Surrogate-model predictions

Within estimated r2SCAN, vacancy-assisted Sn on C sites (with V_C) carrying total charge +2 in SiC (4H) is found to have an energy barrier for diffusion (excluding formation) of 6.8 eV.